Within ML-r²SCAN+rVV10, HfRu (100) deposited on Te₂SO₇ (110), coincidence cell 4 is found to have a closest atomic contact across the interface of 2.03 Å.
tetragonal Bi₂Mg₂KNa (space group P4mm) was studied in ML-r²SCAN shifted to the HSE06 gap with spin–orbit coupling, where its refractive index for 589 nm light polarised parallel to the c-axis equals 3.68.
A nickel substitutional on magnesium in tetragonal Mg₃CaGeN₄ (space group I4₁/a) was studied in ML-HSE06 hybrid DFT (remark: further charges may be stable), where its donor ionization energy (+/0) equals 2.41 eV.
Within ML-DFT (PBEsol), tetragonal W₆Nb₄V₁₄SiS₃ (space group P4mm) is found to have a Young's modulus (Y) of 196 GPa.
Within ML-r²SCAN+U, InBi2CoO2(PO4)2 (space group P21/c) is found to have an electron effective mass along the c axis of 1.83 m_e.
Al2InSbO7 (space group Imma) was studied in ML-r2SCAN meta-GGA, where its vibrational contribution to the free energy at 50 K equals 79.0 meV/atom.
orthorhombic Co₃Sm₂Ge₅ (space group Ibam) was studied in ML-r2SCAN meta-GGA (remark: 4f moments left out), where its maximum spin moment within an atomic sphere equals 1.00 μB.
hexagonal Mg₃Sr₄F₁₄ (space group P6̄2m) was studied in ML-r2SCAN meta-GGA, where its ΔE(VB1–VB2) equals 0.000 eV.
Within ML-r²SCAN+U+rVV10, trigonal PdMn₂O₆ (space group P3̄1m) is found to have a band-gap shift per unit pressure of -40 meV/GPa.
tetragonal ZnCrPt₂ (space group P4/mmm) was studied in ML-r2SCAN meta-GGA, where its imaginary part of the interband dielectric function at 3 eV equals 16.8.
rhombohedral Ga₇Te₁₀ (space group R32) was studied in ML-r²SCAN+rVV10 and r²SCAN, where its maximum energy harvesting figure of merit equals 0.00 GPa.
Within ML-r²SCAN+U, rhombohedral Sb₇O₁₂ (space group R3̄) is found to have an imaginary part of the interband dielectric function at 2 eV of 0.424.